BaSnO2 (Pmn21); ML-r2SCAN+rVV10; valence-band hole effective mass 0.77 m_0
junction between ZnₓCd₁₋ₓSe (x = 0.4375) and Zn₀.₄₃₇₅Cd₀.₃₁₂₅Mg₀.₂₅S₀.₃₇₅Se₀.₆₂₅ on a (001) Zn₀.₃₇₅Cd₀.₆₂₅Se substrate; ML-HSE06 + spin-orbit coupling (remark: this method failed a lab check); conduction-band edge of Zn₀.₄₃₇₅Cd₀.₃₁₂₅Mg₀.₂₅S₀.₃₇₅Se₀.₆₂₅ above that of Zn₀.₄₃₇₅Cd₀.₅₆₂₅Se 0.34 eV
Ca1 Ir1 N1 (No. 198); ML-r²SCAN; estimated bandgap 0.00 eV
Hg1 K2 Pd1 S4 (No. 31), neutral V_Pd defect, palladium chemical potential at its upper limit; ML-r²SCAN; formation enthalpy 1.73 eV
Ca2Si3O8 (C2/m); ML-r²SCAN; lattice contribution to the thermal conductivity at room temperature (directional average, single isotope per element, r2SCAN + BTE) 6.7 W/m·K
Ag1 Cr2 In1 S8 Sm2 (No. 2); ML-HSE06+D3; E_form -1.32 eV/atom
NiRh2Pt9 (P4/mmm), (110) surface; ML-r²SCAN; work function 5.26 eV
In0.75Ga0.25As0.75Sb0.25/AlSb on Al0.5625Ga0.4375Sb(001); ML-HSE06 + spin-orbit coupling (remark: this method failed a lab check); valence-band edge of In₀.₇₅Ga₀.₂₅As₀.₇₅Sb₀.₂₅ above that of AlSb 0.09 eV
LiVCl3 (C2/m); ML-r2SCAN+U+rVV10; E_form -1.79 eV/atom
B2 Cs1 O6 V1 (No. 36); ML-r²SCAN; average linear thermal expansion coefficient at room temperature 15.2 ×10⁻⁶ K⁻¹
ScRe₂/AlGaN₂ (0001) contact; ML-r2SCAN with HSE06 band edges (remark: this method failed a lab check); n-SBH 0.96 eV
Ce1 P2 Pd2 (No. 129), (100) facet; ML-r²SCAN; work function 4.07 eV
cubic Fe (110)/tetragonal Bi₂O₂Se (112) stack; ML-r2SCAN+rVV10 with HSE06 band edges (remark: this method failed a lab check); n-SBH -0.58 eV
trigonal MgBr₂ (0001)/tetragonal PdS (001); ML-r2SCAN+rVV10 with HSE06 band edges; valence-band edge of MgBr₂ above that of PdS -2.47 eV
Cl18 Cs2 Ta6 Zn1 (No. 148); ML-HSE06; estimated bandgap 1.79 eV
K3 O8 Th1 Tl3 (No. 166); ML-HSEsol; estimated bandgap 2.27 eV
body-centered tetragonal In (110)/monoclinic Sb₂AsS₂ (201̄) stack; ML-r2SCAN+rVV10 with HSE06 band edges (remark: this method failed a lab check); n-SBH 0.31 eV
Ca4 Nb2 O9 (No. 14), Au_O defect; ML-r2SCAN with HSE06 band edges (remark: further charges may be stable); trap level E_t − E_v (+1/0) 3.27 eV
Ag2InGa (R3m); ML-PBEsol; E_form 0.01 eV/atom
Ba0.5Sr0.5TiO3/NaSbO3 on LaYO3(001); an ML model of a dielectric-dependent hybrid + spin-orbit coupling (remark: this method failed a lab check); valence-band edge of Ba₀.₅Sr₀.₅TiO₃ above that of NaSbO₃ 0.71 eV
SnSeS (P-6m2); ML-r2SCAN+D4; B_0 31.5 GPa
cubic NaBr (100) on a palmierite-type Sr₃V₂O₈ (0001) substrate; ML-r2SCAN+rVV10 (remark: this method failed a lab check); work of separation (WoS) 0.49 J m⁻²
Sr5Ga6O14 (P21/c), Mg on Ga's site; an ML model of the study of a defect (r2SCAN, against HSE06's band edges) (remark: further charges may be stable); E_f(defect) at E_F = (E_V + E_C)/2 for the most favorable chemical potentials 0.51 eV
Ag₂₃Ge₃₇Sn₁₄Te₂₆ glass; ML-r2SCAN+rVV10 (remark: a learned potential made the glass); tensile modulus 43.5 GPa